Estimated by a model fitted to DFT

Compound & Theory & Remark & Ideal work of separation [J/m2] \\
\hline
NiS(11-20)/TiB2(0001) stack & surrogate r2SCAN+rVV10 & - & 4.49 \\
P213 CoSi(110) on Pnma YFeO3(100) & surrogate r2SCAN+rVV10 & this method failed a lab check: work of separation & 1.82 \\
Re(0001)/PdGe(101) stack & surrogate r2SCAN+rVV10 & - & 3.58 \\
P21/c Pd7Se2(10-1) on I41/amd TiO2(112) & surrogate r2SCAN+rVV10 & this method failed a lab check: work of separation & 0.78 \\
ZrC(100)/Cu6Sn5(001) stack & surrogate r2SCAN+rVV10 & - & 2 \\
PtGe2(010)/LiPd(10-11) stack & surrogate r2SCAN+rVV10 & - & 2.37 \\
δ-NbN(100)/AuZn(100) stack & surrogate r2SCAN+rVV10 & - & 2.17 \\
Fm-3m Pt(111) on P-421m AgYTe2(101) & surrogate r2SCAN+rVV10 & this method failed a lab check: work of separation & 2.27 \\
P-6m2 NbN(10-10) on P-6m2 WN(10-10) & surrogate r2SCAN+rVV10 & - & 2.85 \\
ThNiSn(110)/MgCl2(0001) stack & surrogate r2SCAN+rVV10 & - & 0.34 \\
I4/mmm XeF2(101) on Fm-3m KBr(100) & surrogate r2SCAN+rVV10 & - & 0.18 \\
Hf3Te2(001)/La3TaO7(001) stack & surrogate r2SCAN+rVV10 & this method failed a lab check: work of separation & 0.48 \\
Re(10-11)/MnTe(10-10) stack & surrogate r2SCAN+rVV10 & this method failed a lab check: work of separation & 2.1 \\
MoC(11-20)/Ba2PbO4(110) stack & surrogate r2SCAN+rVV10 & this method failed a lab check: work of separation & 2.9 \\
Fe3O4(100)/Nb2Se9(001) stack & surrogate r2SCAN+rVV10 & this method failed a lab check: work of separation & 0.78 \\
P42/mmc PtS(001) on Fm-3m LaP(100) & surrogate r2SCAN+rVV10 & - & 1.06 \\